Task: estimate the ML-r²SCAN+rVV10 result for amorphous Al79Y21 oxynitride with 6% N (remark: a learned potential made the glass).
Answer: tensile modulus 141 GPa

Task: estimate the ML-DFT (r2SCAN) result for Fe on GaP(001).
Answer: γ_int 3.24 J m⁻²